These calculated values have been blurred a little, so none is exact

Crystal, Space group, Case, Functional, Remark, Result
quartz (silica), #154, F_i-S_O, approximate HSE06 hybrid DFT, F_i can rearrange into a lower defect, "association energy (S_O^{×} + F_i′ -> (S_O–F_i)′, positive if bound) -0.07 eV"
monoclinic ordered Hf0.5Zr0.5O2, #7, "V_O-La_Hf, compositionally ordered alloy", approximate HSE06 hybrid DFT, -, "association energy (La_Hf′ + V_O′ -> (La_Hf–V_O)′′, positive if bound) 0.09 eV"
InGaZnO4, P2/m, "Li on Zn's site next to a vacancy of Ga, an ordered alloy", approximate HSE06 hybrid DFT, Li_Zn–v_Ga(-4) can rearrange into a lower defect; Li_Zn–v_Ga(-4) may not be converged; Li_Zn–v_Ga can rearrange into a lower defect; v_Ga can rearrange into a lower defect, "association energy (Li_Zn′ + V_Ga′′′ -> (Li_Zn–V_Ga)′′′′, positive if bound) -0.95 eV"
2H-MoS2, P63/mmc, F on S's site next to Se on S's site, approximate HSE06 hybrid DFT, F_S–Se_S(0) has its parts in two layers, "association energy (F_S^{×} + Se_S^{×} -> (F_S–Se_S)^{×}, positive if bound) 0.16 eV"
w-aluminum nitride, -, Zr_Al-C_N, approximate HSE06 hybrid DFT, C_N–Zr_Al(+4) may not be converged, "association energy (C_N^{•••} + Zr_Al^{•} -> (C_N–Zr_Al)^{••••}, positive if bound) -0.64 eV"
silicon-I, -, Sb_Si-Au_Si, approximate HSE06 hybrid DFT, -, "association energy (Au_Si′ + Sb_Si^{•} -> (Au_Si–Sb_Si)^{×}, positive if bound) 0.58 eV"
β-gallium oxide, #12, H_i-In_Ga, approximate HSE06 hybrid DFT, -, "association energy (In_Ga^{×} + H_i^{•} -> (In_Ga–H_i)^{•}, positive if bound) 0.53 eV"
baddeleyite (zirconia), -, H_i-F_O, approximate HSE06 hybrid DFT, -, "association energy (Fermi level at the host's own trapped hole's level, positive if bound) 0.24 eV"
zinc-blende silicon carbide, -, V_C-O_C, approximate HSE06 hybrid DFT, -, "association energy (n-type limit, EF = Ec, positive if bound) 2.56 eV"
cubic magnesium oxide, #225, N_O-Ga_Mg, approximate HSE06 hybrid DFT, Ga_Mg–N_O(+4) may not be converged, "association energy (Ga_Mg^{•} + N_O^{•••} -> (Ga_Mg–N_O)^{••••}, positive if bound) -1.02 eV"
2H-tungsten disulfide, -, H_i-Cl_S, approximate HSE06 hybrid DFT, -, "association energy (Cl_S^{×} + H_i′ -> (Cl_S–H_i)′, positive if bound) 0.98 eV"
c-boron arsenide, -, Be_B-As_B, approximate HSE06 hybrid DFT, -, "association energy (As_B^{•} + Be_B′ -> (As_B–Be_B)^{×}, positive if bound) 0.28 eV"
baddeleyite-type hafnium oxide, -, Lu_Hf-Al_Hf, approximate HSE06 hybrid DFT, the host may rearrange around Al_Hf–Lu_Hf(+1); a lower state of Al_Hf–Lu_Hf(+1) may be missing; the host may rearrange around Al_Hf(+1), "association energy (Al_Hf^{•} + Lu_Hf^{×} -> (Al_Hf–Lu_Hf)^{•}, positive if bound) 2.09 eV"
hafnon (hafnium silicate), -, V_O-V_O, approximate HSE06 hybrid DFT, -, "association energy (V_O′′ + V_O′ -> (V_O–V_O)′′′, positive if bound) 0.66 eV"
theta-alumina, -, V_O-V_O, approximate HSE06 hybrid DFT, -, "association energy (neutral defects, positive if bound) 0.21 eV"
wurtzite gallium nitride, #186, F_N-As_N, approximate HSE06 hybrid DFT, -, "association energy (As_N^{×} + F_N^{×} -> (As_N–F_N)^{×}, positive if bound) 1.33 eV"